Surrogate-model predictions

When the cubic VN(100)/cubic LaMg(100) interface is calculated with estimated r2SCAN+rVV10, the work of separation is 2 J/m². When the hexagonal Er(10-11)/hexagonal GaN(10-10) interface is calculated with estimated r2SCAN+rVV10 (remark: this method failed a lab check: work of separation), the work of separation is 3.2 J/m². When the cubic Pd(110)/trigonal CaMg2N2(0001) interface is calculated with estimated r2SCAN+rVV10 (remark: this method failed a lab check: work of separation), the work of separation is 2.1 J/m². When CuPd(110) in contact with LaGaO3(010) (orthorhombic perovskite type) is calculated with estimated r2SCAN+rVV10 (remark: this method failed a lab check: a work of adhesion's change between two substrates), the work of separation is 1.9 J/m². When the rhombohedral NaBiO3(0001)/tetragonal MnF2(101) interface is calculated with estimated r2SCAN+rVV10, the work of separation is 0.4 J/m². We ran estimated r2SCAN+rVV10 on Mg(0001) in contact with Al2O3(01−12) (corundum structure) (remark: this method failed a lab check: a work of adhesion's change between two substrates) and found that its work of separation is 0.9 J/m². When Ce(111) in contact with ZrN(110) (rock salt type) is calculated with estimated r2SCAN+rVV10 (remark: this method has passed no lab check, and failed one on pairs that react), the work of separation is 3.3 J/m². When Pm-3m SrMg(100) on I-42m V3S(110) is calculated with estimated r2SCAN+rVV10, the work of separation is 1.9 J/m². When Fm-3m Cu(111) on R-3m PtTe(0001) is calculated with estimated r2SCAN+rVV10, the work of separation is 1.5 J/m². We ran estimated r2SCAN+rVV10 on Pm-3m VTc(100) on R-3m RbSmO2(10-14) (remark: this method failed a lab check: work of separation) and found that its work of separation is 1.5 J/m². When the orthorhombic TaNi3(010)/cubic NiAl(111) interface is calculated with estimated r2SCAN+rVV10, the work of separation is 4.3 J/m². We ran estimated r2SCAN+rVV10 on Al(001) in contact with V-terminated VB2(0001) (aluminium diboride type) (remark: this method has passed no lab check, and failed one on pairs that react) and found that its work of separation is 4.3 J/m².